README: all listed values are machine-learned estimates of what the stated method would give and should not be cited as calculations or measurements. Some random noise has been added.

Our ML-estimated HSE06 estimate of the overall cluster binding energy (all species neutral, positive when more stable than the fully separated parts) for the Te3SV complex in germanium is about 9.2 eV.
Our ML-estimated HSE06 estimate of the pair binding energy for interstitial Cr and the Ge-on-Al substitution on neighbouring sites in α-Al2O3 (remark: all defects neutral) is 0.8 eV.
Within ML-estimated r2SCAN+rVV10, the interfacial work of separation for V(110) on paratellurite-type TeO2(101) with an amount of B equivalent to 0.79 ML between them (remark: this method failed a lab check: a work of adhesion's change between two substrates) comes to 3.36 J/m².
The ML-estimated r2SCAN functional places the relaxed adhesion energy (work per area to split the interface, minimized over which surface keeps the impurity) for Ta-ended Ta2B(001) (CuAl2 structure) covered first with H impurities at 1.3e15 cm⁻² and then with Y(0001) (remark: not checked against measurements) at 2.1 J/m2.
Using ML-estimated r2SCAN, we find that the minimum segregation energy (interface minus semiconductor interior, at the most favourable site) for interstitial N where Ni2Ga3 meets Ge(001) (remark: an idealized interface) is -1.6 eV.
